orthorhombic SrAuO₂ (013) surface [Pmma]; ML-r2SCAN meta-GGA; ΔE_NH₃* (r2SCAN): -1.12 eV
monoclinic CuTaO₃ (110) surface [C2/m]; an ML model of the study of adsorption in HSE06+D4 (starting from r2SCAN's structures); HSE06-D4 E_ad of H: 0.49 eV
monoclinic MnHf₇O₁₆ (201̄) surface [P2₁/m]; an ML model of the study of adsorption in HSE06 (starting from r2SCAN's structures); ΔE_ads(NH₃) at the HSE06 level: -1.46 eV
trigonal Pt₂Ge (0001) surface [P3̄]; ML-r2SCAN meta-GGA; r²SCAN ΔE_ads(S): -0.85 eV
RaRuO3 [P63/mmc], (0001) surface; ML-RPBE; C adsorption energy (RPBE): 3.18 eV
tetragonal Nb₅W₄Al (111) surface [P4/mmm]; ML-BEEF-vdW, on RPBE's structures; O adsorption energy (BEEF-vdW): -2.24 eV
orthorhombic CuBe₂InS₄ (110) surface [Pmn2₁]; ML-RPBE; C adsorption energy (RPBE): 4.41 eV
Li2SiSe3 [Cmc21], (100) surface; ML-RPBE; ΔE_OH* (RPBE): 1.08 eV
hexagonal LaZr₅ (0001) surface [P6̄m2]; an ML model of the study of adsorption in HSE06 (starting from r2SCAN's structures); ΔE_O* (HSE06): -3.28 eV
Y3MnCo3 [C2/m], (101) surface; ML-RPBE; H adsorption energy (RPBE): -0.77 eV
rhombohedral ScZnCH (011̄2) surface [R3̄m]; an ML model of the study of adsorption in HSE06+D4 (starting from r2SCAN+rVV10's structures); HSE06-D4 E_ad of H: -0.75 eV
monoclinic Na₂Sb₃PRh₂O₁₄ (100) surface [P2₁/c]; an ML model of the study of adsorption in HSE06+D4 (starting from r2SCAN's structures); energy of adsorption of CO from the D4-corrected HSE06 hybrid functional: -1.51 eV
orthorhombic ScPdAg₂ (001) surface [Pmmn]; an ML model of the study of adsorption in HSE06 (starting from r2SCAN's structures); ΔE_ads(OH) at the HSE06 level: -1.05 eV
cubic cobalt (111) surface [Fm3̄m]; ML-RPBE; ΔE_CO* (RPBE): -1.32 eV
rhombohedral Nb₄P₃N (0001) surface [R3m]; ML-BEEF-vdW, on RPBE's structures; CO adsorption energy (BEEF-vdW): -1.41 eV
tetragonal Hf₁₂Tc₈C₁₁N₅ (110) surface [I4/mmm]; ML-r2SCAN meta-GGA; r²SCAN ΔE_ads(F): -1.92 eV